Output of a DFT surrogate for known or invented materials.

| formula | space group | system | functional | remark | result |
|---|---|---|---|---|---|
| KCa23BiZr3O32 | Amm2 | - | ML-r2SCAN meta-GGA | - | mean electron mass 0.85 electron masses |
| amorphous SiO2-B2O3-ZrO2-Ta2O5 (17.2 mol% ZrO2, 11.5 mol% B2O3 and 3.4 mol% Ta2O5, balance SiO2) | - | - | ML-r2SCAN with HSE06's shift | a learned potential made the glass; this method failed a lab check | estimated Tauc gap 5.83 eV |
| monoclinic trinickel bis(orthophosphate) (Ni3(PO4)2) | C2/c | (111) surface, from the bulk band edges | ML-HSE06 hybrid DFT | - | ionization potential 8.26 eV |
| hexagonal lanthanum metal (La) | P63/mmc | single tungsten impurity atom | ML-r2SCAN meta-GGA | - | heat of solution from its element 1.89 eV |
| triclinic Mn3Fe9C4(100) surface | P1 | - | ML-r2SCAN meta-GGA | - | surface energy 2.03 J/m² |
| MgH2(100) (P42/mnm)/Ni3C(10-14) (R-3c) junction | - | - | ML-r2SCAN+rVV10 | this method failed a lab check | work of separation 2.34 J/m² |
| RuIr2Ge7 | I4/mmm | - | ML-r2SCAN meta-GGA | - | estimated band gap 0.00 eV |
| orthorhombic ScFe6Co6B6 | Ima2 | neutral missing Sc atom, scandium-rich environment | ML-r2SCAN meta-GGA | - | defect formation energy 3.83 eV |